ML-PBE0 predicts that the cesium scandium zinc fluoride CsScZnF6 (Pnma) (remark: without LO-TO splitting) has a highest Γ-point phonon frequency of 575 cm⁻¹.